# Values estimated by a neural network for possibly hypothetical materials

CdGa3SiP5 in C2221 by ML-r2SCAN+rVV10 → bulk modulus 88 GPa
N15H13F in Cc, N vacancy by ML-DD-RSH-CAM (remark: further charges may be stable) → transition level above valence band (0/-1) 5.00 eV